Calculated results with some random noise added

approximate DFT-HSE06 run on diamond cubic Si (Fd3̄m), defect pair of a substitutional Sb atom and a substitutional P atom finished: (+1/0) thermodynamic transition level above the valence band edge = 0.76 eV
approximate DFT-HSE06 run on α-Al₂O₃, defect pair of Mg on the Al site and C on the O site finished: pairing energy (C_O (q = -1) + Mg_Al (q = -1) -> (C_O–Mg_Al) (q = -2), positive = bound) = -1.23 eV
approximate DFT-HSE06 run on wurtzite AlN (P6₃mc), Mn on the Al site finished: acceptor ionization energy (0/-1) = 2.33 eV
approximate DFT-HSE06 run on monoclinic InGaZnO₄ (P2/m), defect pair of a Zn-on-Ga antisite defect and Mg on the Zn site, alloy in an ordered configuration finished: acceptor ionization energy (0/-1) = 1.23 eV
approximate DFT-r2SCAN run on cubic GaP (F4̄3m), Taᵢ migration, zinc-blende, neutral, unpaired electrons: 1 (remark: The search reached its limit of time before it had tried every likely hop, so a lower path is likelier than usual; If the spin changes on the way, to 3 unpaired electrons, the barrier in r2SCAN could be as low as 1.66 eV; If the spin changes on the way, to 3 unpaired electrons, the barrier in HSE06 could be as low as 1.70 eV) finished: 3D migration energy barrier E_m = 2 eV
approximate DFT-HSE06 run on hexagonal GaN, defect pair of Sc on the Ga site and Be on the Ga site finished: pairing energy (neutral defects, positive = bound) = -0.19 eV
approximate DFT-HSE06 run on wurtzite ZnO, defect pair of N on the O site and Ga on the Zn site finished: pairing energy (neutral defects, positive = bound) = 1.85 eV
approximate DFT-HSE06 run on cubic ZnTe (F4̄3m), Cl on the Te site (remark: the host may rearrange around Cl_Te(-1)) finished: (+1/-1) thermodynamic transition level below the conduction band edge = 0.81 eV